According to ML-r2SCAN, the interface between Cr and BeTe(110) has an interface energy of 2.01 J/m².

At the ML-r2SCAN level, the interface between Ag₃In and InGaAs₂(001) shows an interface energy of 0.64 J/m².

At the ML-r2SCAN level, the interface between α-FeSi₂ and AlSb(110) shows an interface energy of 1.63 J/m².

According to ML-r2SCAN, the interface between Ti₃Ir and Ge(100) has an interface energy of 0.20 J/m².

According to ML-r2SCAN, the interface between YAu and GaP(100) has an interface energy of -0.47 J/m².

At the ML-r2SCAN level, NiSb on InAs(001) shows an interface energy of 0.83 J/m².

At the ML-r2SCAN level, PtSn2 on CdSe(10-10) shows an interface energy of 0.65 J/m².

At the ML-r2SCAN level, the interface between LaRh₂ and Ge(111) shows an interface energy of -0.37 J/m².

According to ML-r2SCAN, the interface between NiBi₂ and Ge(110) has an interface energy of 0.45 J/m².

According to ML-r2SCAN, RuB2 on CdZnTe2(110) has an interface energy of 1.49 J/m².

At the ML-r2SCAN level, ZrPd3 on InGaP2(110) shows an interface energy of 0.86 J/m².

At the ML-r2SCAN level, the interface between LaRh₃ and BAs(001) shows an interface energy of -0.17 J/m².

At the ML-r2SCAN level, the interface between YTe and Si(100), with interfacial Sb shows an interface energy of 0.33 J/m².

According to ML-r2SCAN, the interface between NbO and InGaAs₂(001) has an interface energy of -0.28 J/m².

According to ML-r2SCAN, the interface between RhAs and Si(110), with interfacial W has an interface energy of 0.38 J/m².

At the ML-r2SCAN level, the interface between HfC and In₂AsP(110) shows an interface energy of 0.70 J/m².

At the ML-r2SCAN level, the interface between EuSi₂ and AlGaN₂(10-10) shows an interface energy of 0.88 J/m².

According to ML-r2SCAN, TaV2 on BeTe(110) has an interface energy of 0.80 J/m².

At the ML-r2SCAN level, the interface between WB and Si(110) shows an interface energy of 1.55 J/m².

According to ML-r2SCAN, ZrC on ZnTe(110) has an interface energy of 0.57 J/m².

According to ML-r2SCAN, the interface between RuSb and CdTe(001) has an interface energy of 0.70 J/m².

According to ML-r2SCAN, the interface between YZn₃ and Si(111) has an interface energy of 0.45 J/m².

According to ML-r2SCAN, the interface between Sr₅Si₃ and 4H-SiC(000-1) has an interface energy of 1.60 J/m².

At the ML-r2SCAN level, ZrGa2 on AlGaN2(10-10) shows an interface energy of 1.23 J/m².

According to ML-r2SCAN, the interface between Tm and c-BN(001) has an interface energy of 0.64 J/m².

At the ML-r2SCAN level, the interface between PtGe and AlSb(001) shows an interface energy of 0.04 J/m².

At the ML-r2SCAN level, the interface between Be and InGaP₂(110) shows an interface energy of 1.58 J/m².

According to ML-r2SCAN, Ca5Ag3 on Si(001), with segregated S has an interface energy of -0.78 J/m².

At the ML-r2SCAN level, the interface between TiSi and BeTe(001) shows an interface energy of 1.07 J/m².

At the ML-r2SCAN level, the interface between VSn₂ and β-Ga₂O₃(001) shows an interface energy of 0.90 J/m².

At the ML-r2SCAN level, the interface between GdB₆ and BeTe(001) shows an interface energy of 0.61 J/m².

According to ML-r2SCAN, LaRu2 on InP(001) has an interface energy of -1.76 J/m².